{"formula": "InCu3P2", "sg": "No. 12", "xc": "ML-DFT-r2SCAN", "E_form [eV atom⁻¹]": -0.10}
{"formula": "Si–B–P–O glass (15.7 at.% Si, 14.3 at.% B, 4.9 at.% P and 65.1 at.% O)", "xc": "ML-r2SCAN with HSE06's shift", "remark": "a learned potential made the glass; this method failed a lab check", "predicted Tauc gap [eV]": 7.96}
{"formula": "Cd2SnSe4", "sg": "No. 62", "case": "(100) face, from the bulk band edges", "xc": "ML-r2SCAN+rVV10", "IP [eV]": 6.28}
{"formula": "Bi2(B3O7)(OH)", "sg": "No. 62", "case": "(210) face, from the bulk band edges", "xc": "ML-DFT-HSE06", "IP [eV]": 7.26}
{"formula": "amorphous Mg71Y29 oxide", "xc": "ML-r2SCAN with HSE06's shift", "remark": "a learned potential made the glass; this method failed a lab check", "predicted Tauc gap [eV]": 4.72}
{"formula": "ZnBiCoO4", "sg": "No. 160", "case": "migration of the Zn vacancy, ion charge: 2, path: the easiest", "xc": "ML-r2SCAN on a learned potential's paths", "activation energy for migration [eV]": 1.18}
{"formula": "Sr4CaO5", "sg": "I4/m", "case": "interstitial H, in the growth that favours it most", "xc": "ML-r2SCAN with HSE06 band edges", "remark": "further charges may be stable", "ΔHf (EF = E_VBM + Eg/2) [eV]": 1.08}
{"formula": "Y2Zr3Zn2", "sg": "No. 160", "xc": "ML-DFT-r2SCAN", "E_form [eV atom⁻¹]": -0.14}
{"formula": "AuTa on a SiO2 substrate", "xc": "ML-DFT-r2SCAN", "remark": "a learned potential made the glass", "unrelaxed interfacial separation energy per unit area [J/m^2]": 0.33}
{"formula": "Cs3KLi2Rh2F12", "sg": "No. 160", "xc": "ML-r2SCAN, quasi-harmonic to first order", "mean linear thermal expansion coefficient at room temperature from r2SCAN [10⁻⁶/K]": 31.5}
{"formula": "ErInB2Pt2W3", "sg": "No. 51", "xc": "ML-DFT-r2SCAN", "G [GPa]": 108}
{"formula": "Rh", "case": "dilute Ga solute", "xc": "ML-DFT-r2SCAN", "solution energy relative to the elemental solute [eV]": -1.23}
{"formula": "Ba2Y3MgB3S12", "sg": "No. 2", "xc": "ML-DFT-r2SCAN", "bulk elastic modulus [GPa]": 49.3}
{"formula": "TlH2PO2", "sg": "No. 62", "case": "(001) face, from the bulk band edges", "xc": "ML-DFT-HSE06", "IP [eV]": 6.37}
{"formula": "Cr2AlB6", "sg": "No. 191", "xc": "ML-DFT-r2SCAN", "G [GPa]": 177}
{"formula": "KAg3Sn4Ge3Mn3As12", "sg": "No. 1", "xc": "ML-r2SCAN+rVV10", "predicted VBM–CBM gap [eV]": 0.00}